Machine-learning estimates for known or invented materials:

When amorphous Ir39Ni54Ta7 is calculated with ML-r²SCAN (remark: a learned potential made the glass), the formation energy E_f is 0.0 eV per atom.